Output of a DFT surrogate for known or invented materials

With ML-r²SCAN+U, we obtain for Mg2Ge3O8 [P63mc] a transverse sound speed of 3.99 km/s. With ML-r2SCAN meta-GGA, we obtain for NaLi3Ag4O4 [P2/c] a transverse sound speed of 2.07 km/s. With ML-r2SCAN meta-GGA, we obtain for Sr2CuAl7 [P-4m2] a transverse sound speed of 3.33 km/s. Calculations on SbSeO5 [P1] with ML-r2SCAN meta-GGA yield a transverse sound speed of 2.22 km/s. Calculations on Ra4SnBi [P4/mmm] with ML-r2SCAN meta-GGA yield a transverse sound speed of 1.24 km/s. Calculations on LiBS3O6Cl4 [Pnma] with ML-r²SCAN+rVV10 yield a transverse sound speed of 1.57 km/s. Calculations on InZr2S3 [P-6m2] with ML-r2SCAN meta-GGA yield a transverse sound speed of 2.58 km/s. Calculations on Zr2Ta2Si2Sn [Pmm2] with ML-r2SCAN meta-GGA yield a transverse sound speed of 3.04 km/s. Calculations on AgSi2 [Pnnm] with ML-r2SCAN meta-GGA yield a transverse sound speed of 2.58 km/s. Calculations on CeZn2 [Fd-3m] with ML-r2SCAN meta-GGA yield a transverse sound speed of 1.99 km/s. With ML-r2SCAN meta-GGA, we obtain for LaHP4O12 [P-1] a transverse sound speed of 2.92 km/s. With ML-r2SCAN meta-GGA, we obtain for HfZr6Rh2 [C2/m] a transverse sound speed of 2.31 km/s.